{"formula": "Li2ZrH6", "sg": "No. 162", "xc": "ML-r2SCAN+rVV10", "mean electron mass [electron masses]": 0.68}